Calculated results with some random noise added

formula, space group, case, functional, remark, "binding energy of the complex (Si_{Hf}^2- + Ta_{Hf}^5- ⇌ (Si_{Hf}-Ta_{Hf})^7-, positive means attraction) [eV]"
o-hafnia, #29, defect pair of Ta on the Hf site and Si on the Hf site, approximate HSE06, some electrons of Si_Hf–Ta_Hf(-7) may be the host's own; Si_Hf–Ta_Hf(-7) may not be converged; some electrons of Ta_Hf(-5) may be the host's own; Ta_Hf(-5) may not be converged, -0.72